These calculated values have been blurred a little, so none is exact

approximate HSE06 predicts that Sc at a Hf site next to a Li_i interstitial in baddeleyite-type HfO2 has a +1/0 ionization level above the VBM of 0.48 eV.

approximate HSE06 predicts that zinc in place of one aluminum atom in α-Al2O3 has a 0/-1 level relative to the VBM of 1.19 eV.

approximate HSE06 gives the first-neighbour pair formed by Li on the Al sublattice and Be on the Al sublattice in wurtzite AlN (P63mc) a thermodynamic +1/0 level above the valence band of 0.36 eV.

approximate HSE06 predicts that F on O's site next to Si on La's site in hexagonal La2O3 has a transition level above valence band (+2/0) of 4.84 eV.

approximate HSE06 gives P in place of one Si atom beside C at an O site in low quartz (SiO2) (remark: the host may rearrange around C_O–P_Si(+3); C_O–P_Si(+3) may not be converged) a +3/+1 charge-state transition energy above the VBM of 1.07 eV.

approximate HSE06 predicts that Sc on Zr's site in monoclinic ZrO2 (P21/c) (remark: the host may rearrange around Sc_Zr(+1)) has a location of ε(+1/0) above the valence band edge of -0.09 eV.

approximate HSE06 predicts that the first-neighbour pair formed by the Ga_As substitutional defect and a single As vacancy in zinc-blende GaAs (remark: Ga_As–v_As can rearrange into a lower defect) has a transition level above valence band (0/-1) of 0.75 eV.

approximate HSE06 gives a N_i interstitial beside Mn in place of one Ga atom in wurtzite GaN a E(+1/0) − E_VBM of 0.95 eV.